In place of calculations or measurements, all entries below give a machine-learned model's estimate of what the named method would yield. Some random noise has been added.

The ML-r2SCAN value of the energy of segregation (dopant at the optimal interface site minus dopant in the semiconductor) for Hf5Ge3 on Si(001) with an extra Li atom between lattice sites at the interface (remark: an idealized interface) is -0.2 eV.
Using ML-r2SCAN+rVV10, we find that the relaxed separation work for Zn(0001)/NbB(111) (CrB structure) with 7.3 atoms/nm² of C between film and substrate (remark: this method has passed no lab check, and failed one on pairs that react) is 1.36 J/m².
ML-HSE06 | monolayer WS2 containing an added B atom on top of the layer and substitutional Be on the W site as nearest neighbours | pair binding strength (energy by which the neutral pair lies below its separate neutral constituents) | about 4.29 eV
For a defect pair in Cu2O with Zr occupying one Cu site next to the P-on-O substitution, the ML-HSE06 defect-pair binding energy (all species neutral, positive for attraction) is 2.4 eV.
Question: For a complex of one Ba atom in place of a host Si atom and an interstitial N atom at nearest-neighbour separation in SiGe (F-43m), what is the binding energy (cost of moving the two defects far apart, all species neutral) in ML-HSE06? Answer: 1.6 eV.
In the case of the nearest-neighbour configuration of one O atom in place of a host Ge atom and La at a site normally held by Ge in SiGe (F-43m), the binding energy (cost of moving the two defects far apart, all species neutral) from ML-HSE06 is 3.73 eV.
The binding energy (neutral pair relative to its separate neutral parts, positive if bound) obtained with ML-HSE06 for the 1NN complex of one Zn atom in place of a host Si atom with Cd occupying one Si site in SiGe is 0.58 eV.
Next is substitutional B on the In site adjacent to the Cl-on-P substitution in InP (F-43m), where ML-HSE06 puts the pair dissociation energy (energy needed to split the neutral pair into isolated neutral defects) at about 1.2 eV.
Property: bulk-to-interface segregation energy; system: an interstitial Fe atom sitting between the Mo3Ge film and the Si(111) surface (remark: an idealized interface); ML-r2SCAN value: -2.7 eV.
Here the pairing energy (isolated neutral defects minus neutral pair, positive if bound) for GaAs (F-43m) containing the In_Ga substitutional defect and the Na interstitial as nearest neighbours is given by ML-HSE06 as 0.5 eV.
Method: ML-r2SCAN; property: work of separation (relaxed, with the impurity staying on whichever surface gives the lower energy); structure: Cd(0001)/CaO(110) (rock salt structure) with Cl at a dose of 4.4e14 cm^-2 between film and substrate (remark: not checked against measurements); value: 1.4 J/m2.
Our ML-HSE06 estimate of the defect-pair binding energy for substitutional Be on the Ga site paired with Li at an interstitial site at nearest-neighbour distance in zinc-blende GaAs (remark: all defects neutral) is 1.6 eV.
Turning to substitutional Ca on the Ti site next to P occupying one O site in anatase TiO2, the ML-HSE06 binding energy (drop in energy from two distant neutral defects to one neutral pair) amounts to 2.3 eV.
With ML-HSE06, the pair binding energy (neutral charge states, negative if unbound) for a complex of the Y_Ge substitutional defect and one C atom in place of a host Ge atom at nearest-neighbour separation in Ge (Fd-3m) is 1.81 eV.
Next is the Na interstitial in the first coordination shell of substitutional In on the W site in WSe2 (P63/mmc), where ML-HSE06 puts the pair binding energy (neutral charge states, negative if unbound) at about 1.32 eV.
Evaluating the pair binding energy for the nearest-neighbour pair of substitutional Ba on the Mo site and the S monovacancy in monolayer MoS2 (remark: all defects neutral) with ML-HSE06 gives about 4.3 eV.
